Estimates from a network trained on simulations for possibly hypothetical materials (not simulated directly):

Formula; Symmetry; Functional; ⟨m_h*⟩ [m_e]
Rb2USi4O12; P-1; ML-r2SCAN+rVV10, averaged at 300 K; 8.0